ML-r²SCAN+rVV10 predicts that Ba₂O₅Y₂ in P4mm has a cohesive energy E_c of 6.42 eV atom⁻¹.
ML-r2SCAN meta-GGA gives Ga₁₂In₄Si₃Sn in Amm2 a N(E_F) of 0.327 per eV per atom.
ML-r²SCAN + SOC predicts that HgInSeI in P3m1 has a VB spin-splitting coefficient α of 0.4415 eV Å.
ML-r2SCAN meta-GGA predicts that GaNi₂Pd₂Si₃Y₂ in P-4m2 has a v_t of 2.95 km s⁻¹.
ML-r2SCAN meta-GGA gives Ir₄Pd₃Ti in P-62c an Im ε_inter at ħω = 2 eV of 33.5.
ML-r²SCAN+rVV10 gives bct In(101) grown on rhombohedral RbSmO₂(10-14) an interface dipole potential step ΔV of 2.32 eV.
ML-r2SCAN meta-GGA predicts that Ca₂In₃Pd₃SbSn in Pm has a 550 nm reflectance of 55.8 %.
ML-r²SCAN+rVV10 predicts that LaMnSe₂ in R-3m has a solar absorptance of an opaque sample of 67.9 %.